Estimates from a network trained on simulations for possibly hypothetical materials (not simulated directly)

ML-r2SCAN+rVV10 gives a BiOI(001) (P4/nmm)/PbBrF(001) (P4/nmm) stack (remark: this method failed a lab check) a work of interfacial separation of 0.3 J/m^2.
an ML model of the study of a defect (r2SCAN+rVV10, against HSE06's band edges) predicts that a nickel atom occupying a silicon lattice site (Ni(Si)) in MgSiSb2 [I-42d] (remark: further charges may be stable) has a defect formation energy at mid-gap under the most favorable growth conditions of 2.1 eV.
ML-r²SCAN gives WPbTl2NaKO7 [Cm] a r2SCAN high-frequency relative permittivity of 4.2.
ML-r²SCAN gives Hf2NiPtSb2 [I-42d] an optical dielectric constant of 17.